# Properties predicted by machine learning for materials that may not exist (not simulated directly)

Calculations on amorphous Al78Mg13Hf9 oxynitride with 42% N with ML-r²SCAN+rVV10 (remark: a learned potential made the glass) yield a mass per unit volume of 3.88 g/cm^3.

Calculations on amorphous Ti71Hf21Ta8 oxide with ML-r²SCAN+rVV10 (remark: a learned potential made the glass) yield a mass per unit volume of 5.58 g/cm^3.

With ML-r²SCAN+rVV10, we obtain for amorphous 33.3Al₂O₃·56TiO₂·10.7BaO (remark: a learned potential made the glass) a mass per unit volume of 3.74 g/cm^3.

With ML-r²SCAN+rVV10, we obtain for amorphous Zr43In14Te33S10 (remark: a learned potential made the glass) a mass per unit volume of 6.15 g/cm^3.

With ML-r²SCAN+rVV10, we obtain for amorphous 53.8Ta₂O₅·35.4SrO·10.8MgO (remark: a learned potential made the glass) a mass per unit volume of 6.97 g/cm^3.

With ML-r²SCAN+rVV10, we obtain for amorphous As32Se62Te6 (remark: a learned potential made the glass) a mass per unit volume of 4.50 g/cm^3.

With ML-r²SCAN+rVV10, we obtain for amorphous Si84B16 oxynitride with 56% N (remark: a learned potential made the glass) a mass per unit volume of 2.65 g/cm^3.

Calculations on amorphous 52.7La₂O₃·47.3PbO with ML-r²SCAN+rVV10 (remark: a learned potential made the glass) yield a mass per unit volume of 6.83 g/cm^3.

With ML-r²SCAN+rVV10, we obtain for amorphous Ta51Si33Zr16 oxide (remark: a learned potential made the glass) a mass per unit volume of 5.50 g/cm^3.

Calculations on amorphous Ta₆₇Ni₁₄Si₁₉ with ML-DFT (r2SCAN) (remark: a learned potential made the glass) yield a mass per unit volume of 13.94 g/cm^3.

With ML-DFT (r2SCAN), we obtain for amorphous Fe₃₀Te₇₀ (remark: a learned potential made the glass) a mass per unit volume of 5.89 g/cm^3.

With ML-r²SCAN+rVV10, we obtain for amorphous 42Ta₂O₅·32Al₂O₃·26Nb₂O₅ (remark: a learned potential made the glass) a mass per unit volume of 5.57 g/cm^3.